Rough figures, taken from calculations and perturbed at random

polar orthorhombic HfO2, C on the O site by approximate HSE06 (remark: the host may rearrange around C_O(+4)) => +4/+3 thermodynamic level below the CBM 3.49 eV
cubic GaAs, nearest-neighbor pair of a V_As vacancy and N at an As site by approximate HSE06 (remark: N_As–v_As can rearrange into a lower defect) => ε(+1/-1) measured down from the conduction band edge 0.27 eV
monoclinic Ga2O3, S on O's site next to interstitial Li by approximate HSE06 => E_C − ε(+3/+1) 2.95 eV